compound, space group, system, theory, remark, result
Ba₆O₁₈PtTi₅, P3m1, -, ML-r2SCAN meta-GGA, -, bulk modulus B_0 131 GPa
ordered Cd₀.₂₅Zn₀.₇₅S, P4̄3m, "Ni_Zn, optimal growth conditions for forming the defect", ML-r2SCAN with HSE06 band edges, further charges may be stable, energy of defect formation with the Fermi level at the gap centre 0.44 eV
Ba2CuSe3, Amm2, -, ML-HSEsol, without LO-TO splitting, highest-frequency Γ mode without LO–TO splitting 218 1/cm
Ca7Dy2Er14AlGe16, P4/mbm, -, ML-r2SCAN meta-GGA, -, ρ(300 K) 110 uOhm cm
Ti₅Sn₃ contact on GaAs(100), -, -, ML-r2SCAN with HSE06 band edges, this method failed a lab check, n-SBH 0.61 eV
"In₀.₅₆₂₅Al₀.₀₆₂₅Ga₀.₃₇₅As–Al₀.₃₇₅Ga₀.₆₂₅As₀.₁₈₇₅Sb₀.₈₁₂₅ heterointerface, pseudomorphic on GaSb(001)", -, -, ML-HSE06 with spin–orbit coupling, this method failed a lab check, band offset CBM(Al₀.₃₇₅Ga₀.₆₂₅As₀.₁₈₇₅Sb₀.₈₁₂₅) − CBM(In₀.₅₆₂₅Al₀.₀₆₂₅Ga₀.₃₇₅As) 0.92 eV
BeCN2, I-4m2, interstitial Bi, "an ML model of the study of a defect (r2SCAN, against HSE06's band edges)", further charges may be stable, defect formation energy at mid-gap under the most favorable growth conditions 6.83 eV
amorphous Si₀.₉₄La₀.₀₆O₀.₆₉₅N₀.₈₅, -, -, ML-r2SCAN+rVV10, a learned potential made the glass, formation energy -1.88 eV per atom
amorphous Sr75Hf25 oxynitride with 11% N, -, -, ML-r2SCAN+rVV10, a learned potential made the glass, mass density (ρ) 5.61 g/cc
Ba₂GeH₂HfLu₂O₈, F222, "H vacancy hopping, ion charge: 2, path: the easiest", ML-r2SCAN on a learned potential's paths, -, E_mig 1.00 eV
GdB6 on β-Ga2O3(001), -, -, ML-r2SCAN with HSE06 band edges, this method failed a lab check; 4f levels left out, n-SBH -0.08 eV
La3Mn2Se6Cl, P21, -, ML-r2SCAN meta-GGA, -, shear modulus 25.6 GPa
O₆Zn₄Zr, Cmc2₁, "Zn vacancy hopping, ion charge: 2, path: the easiest", ML-HSE06 on a learned potential's paths, -, E_mig 0.77 eV
BaIrSi₃, P3̄1m, -, ML-PBEsol with spin–orbit coupling, -, ρ(300 K) 40.9 uOhm cm
largely disordered BaPt on an a-HfO₂ substrate, -, -, ML-r2SCAN meta-GGA, a learned potential made the glass, unrelaxed W_sep 2.44 J m⁻²
amorphous As49Mg34Sc17 oxynitride with 24% N, -, -, an ML model of a learned potential, -, mass density (ρ) 3.85 g/cc
Pd(001) deposited on 4H-structured SiC(101̄0), -, -, ML-r2SCAN+rVV10, this method failed a lab check, interfacial cleavage energy 3.68 J m⁻²
NbO₃Y, Pm3̄m, -, ML-r2SCAN meta-GGA, -, bulk modulus B_0 206 GPa
ErGeLi₃S₆Sr, C2, -, ML-r2SCAN meta-GGA, -, shear modulus 25.3 GPa
a-Ga₀.₉Ba₀.₁O₁.₄₅ on a GaN substrate, -, -, ML-r2SCAN with hybrid band edges, a learned potential made the glass; this method failed a lab check, conduction band offset (barrier for electrons) 0.61 eV
cubic NaF(100)/cubic K₂O(110) heterointerface, -, -, ML-r2SCAN+rVV10 with HSE06 band edges, -, band offset VBM(NaF) − VBM(K₂O) -4.74 eV
SrCdSn, P-62m, -, ML-r2SCAN meta-GGA, -, bulk modulus B_0 42.3 GPa
LiSe₃Sn₂ (101) surface, Immm, -, ML-r2SCAN+rVV10, -, work function φ 4.68 eV
CuNaSb (100) surface, F4̄3m, -, ML-GGA-PBEsol, -, work function φ 3.74 eV
Bi2Te3, C2/m, (100) surface, ML-r2SCAN meta-GGA, -, E_vac − E_VBM 5.24 eV
tellurium, Fm3̄m, dilute Mn dopant, ML-r2SCAN meta-GGA, -, heat of solution ΔH_sol from the pure element -1.02 eV
Li3AgNb4O12, Im-3, -, ML-HSE06 hybrid DFT, without LO-TO splitting, highest-frequency Γ mode without LO–TO splitting 877 1/cm
Sr0.5Pb0.5HfO3/SrZr0.5Hf0.5O3 on SrZr0.5Ti0.5O3(001), -, -, an ML model of a dielectric-dependent hybrid with spin–orbit coupling, this method failed a lab check, band offset CBM(SrZr₀.₅Hf₀.₅O₃) − CBM(Sr₀.₅Pb₀.₅HfO₃) 0.82 eV
HfSc18Tc2Bi6, I4/mmm, -, ML-r2SCAN meta-GGA, -, E_f -0.47 eV per atom
RbLiLa2Se4, Cmcm, -, ML-r2SCAN+rVV10, -, effective mass of a hole (m*_h) 1.67 mₑ
amorphous (PbO)₀.₈₃₇(Al₂O₃)₀.₁₆₃, -, -, ML-r2SCAN+rVV10, a learned potential made the glass, mass density (ρ) 7.19 g/cc
K₂Li₁₄O₁₄Pb₃, P3̄, V_K, ML-DD-RSH-CAM, further charges may be stable, (0/-1) charge transition level above the VBM 1.76 eV